{"compound": "LiF(100)/HfRu(110) junction", "method": "ML-r²SCAN+rVV10", "remark": "this method failed a lab check", "work of separation per unit area [J/m²]": 0.74}
{"compound": "K2ZrTe3 (potassium zirconium telluride)", "space_group": "C2/m", "method": "ML-r2SCAN", "electronic dielectric permittivity εel (r2SCAN meta-GGA)": 7.22}
{"compound": "Rb4Si9Ni2O22 (011)", "space_group": "Pnma", "method": "ML-PBEsol", "surface energy per unit area [J/m²]": 0.69}
{"compound": "ZrAl3/AlAs(110)", "method": "ML-r²SCAN with HSE06 band edges", "remark": "this method failed a lab check", "φBn [eV]": 0.75}
{"compound": "Nb4AlBAs2Ru4", "space_group": "P2/m", "method": "ML-r2SCAN", "bulk modulus B [GPa]": 228}
{"compound": "AuCu/6H-SiC(0001)", "method": "ML-r²SCAN with HSE06 band edges", "remark": "this method failed a lab check", "φBn [eV]": 1.36}
{"compound": "Y5SiTe4 (001)", "space_group": "I4/m", "method": "ML-RPBE", "energy of carbon adsorption with the revised Perdew–Burke–Ernzerhof (RPBE) functional [eV]": 2.56}
{"compound": "amorphous Si65Co35 oxynitride with 50% N", "method": "ML-r²SCAN+rVV10", "remark": "a learned potential made the glass", "density [g cm⁻³]": 3.48}
{"compound": "ZnGaAsS", "space_group": "R3m", "method": "ML-r²SCAN+rVV10", "electron effective mass m* [m_e]": 0.129}
{"compound": "Fe0.66B0.13Ti0.12Si0.09 metallic glass", "method": "ML-r2SCAN", "remark": "a learned potential made the glass", "density [g cm⁻³]": 6.69}
{"compound": "TbMgSb (terbium magnesium antimonide)", "space_group": "P2/m", "method": "ML-r²SCAN+rVV10", "bulk modulus B [GPa]": 62}
{"compound": "Al3SbP2 (001)", "space_group": "I-4m2", "system": "from the bulk band edges", "method": "ML-HSE06", "ionization potential (IP) [eV]": 5.80}
{"compound": "4H SiC(10-10)/GeSe(100) junction", "method": "ML-r²SCAN+rVV10", "remark": "this method failed a lab check", "work of separation per unit area [J/m²]": 1.56}
{"compound": "β-Ga1.75In0.25O3/β-Ga1.25Al0.75O3 heterojunction, coherently strained to (001)-oriented β-Al0.5In0.5GaO3", "method": "an ML model of a dielectric-dependent hybrid + SOC", "remark": "this method failed a lab check", "valence band offset (β-In0.25Ga1.75O3 relative to β-Al0.75Ga1.25O3) [eV]": 0.00}
{"compound": "BaNb(BO3)2", "space_group": "P1", "method": "ML-r2SCAN", "shear modulus G [GPa]": 35.3}
{"compound": "Ir2Si/AlN(000-1)", "method": "ML-r²SCAN with HSE06 band edges", "remark": "this method failed a lab check", "φBn [eV]": 2.15}
{"compound": "C7H17Br2MnNO4", "space_group": "P21", "method": "ML-HSE06", "high-frequency dielectric constant": 2.48}
{"compound": "B3As2P", "space_group": "Cmc2_1", "method": "ML-r2SCAN", "effective mass of holes [m_e]": 0.35}
{"compound": "Ag2ZrTe3 (silver zirconium telluride)", "space_group": "C2/m", "method": "ML-r2SCAN", "κL (avg., isotopically pure, 300 K, r2SCAN-BTE) [W/(m·K)]": 0.88}
{"compound": "Y2ZnZrO6", "space_group": "P21/c", "method": "ML-r2SCAN", "ΔEf [eV/atom]": -3.35}
{"compound": "Ge/In0.4375Al0.125Ga0.4375P heterojunction, coherently strained to (001)-oriented GaAs", "method": "ML-HSE06 + SOC", "remark": "this method failed a lab check", "valence band offset (Ge relative to In0.4375Al0.125Ga0.4375P) [eV]": 1.07}
{"compound": "Cs2WO4 (cesium tungstate)", "space_group": "I4/mmm", "system": "vacancy-mediated cesium self-diffusion, ion charge: 1, path: the easiest", "method": "ML-r²SCAN on a learned potential's paths", "Em [eV]": 0.70}
{"compound": "Zr3Ga2 intermetallic", "space_group": "P4/mbm", "system": "(211) slab", "method": "ML-r2SCAN", "vacuum work function [eV]": 3.91}
{"compound": "Sc3ZrCu2 intermetallic", "space_group": "P-6m2", "system": "(30-31) slab", "method": "ML-r2SCAN", "surface energy per unit area [J/m²]": 1.46}
{"compound": "NaPtGe3 (sodium platinum germanide)", "space_group": "I4mm", "method": "ML-r2SCAN", "bulk modulus B [GPa]": 82}
{"compound": "NbS2–1L BiOI interface", "method": "ML-r²SCAN+rVV10", "unrelaxed separation energy per unit area [J/m²]": 0.25}
{"compound": "Nb3Te on 3C-SiC(110)", "method": "ML-r2SCAN", "interfacial energy per unit area (γ_int) [J/m²]": 1.88}
{"compound": "Hf3Nb8V16Pd9C12", "space_group": "P31m", "method": "ML-r2SCAN", "ωp [eV]": 2.07}
{"compound": "GaSb (gallium antimonide)", "space_group": "F-43m", "system": "Ga_i migration, ion charge: 3, path: the easiest", "method": "ML-r²SCAN+rVV10 on a learned potential's paths", "Em [eV]": 0.58}
{"compound": "Mn3NiPd12 intermetallic", "space_group": "P4/mmm", "system": "(210) slab", "method": "ML-r2SCAN", "surface energy per unit area [J/m²]": 1.76}
{"compound": "Sc2O3 (scandia)", "space_group": "C2/m", "system": "nickel replacing scandium", "method": "ML-r²SCAN with HSE06 band edges", "remark": "further charges may be stable", "acceptor ionization energy (0/-) [eV]": 1.57}
{"compound": "GaAs/Al0.375Ga0.625As0.9375Sb0.0625 heterojunction, coherently strained to (001)-oriented GaAs", "method": "ML-HSE06 + SOC", "remark": "this method failed a lab check", "conduction band offset (Al0.375Ga0.625As0.9375Sb0.0625 relative to GaAs) [eV]": 0.28}